Estimates, from a fitted model

compound | ML-estimated Debye θ [K]
ErPd₂Si, 273
Nb0.91Hf0.09, 246
ScSiSe₃, 229
CaNi₂Ge₂, 323
BaGa₆Sm₂, 290
NdGe₂Pd, 289
TiSnPd, 338
CuSi2, 475
Co₂CuAs, 362
IGa5, 223
Mn₄W₅, 368
NaSi₉Au₂, 367
EuMg₂As₂, 305
SrSiP, 351
NH₆Mg₀.₁₅Co₀.₈₅C₆PO₃ (P1̄), 324
Tc₅Sn₀.₇₂P₂.₂₈, 368
Re₀.₄₅W₀.₅₅, 373
NaB₂CPt₂, 317
Sb₁₆Se₃, 188
LiAl₂Co, 540
CaRu2C2, 375
Ho₂In₈S₁₂Se₃, 237
ZnEuO2, 350
Ca₀.₃₈Sr₀.₆₂Pd₃P (Pnma), 230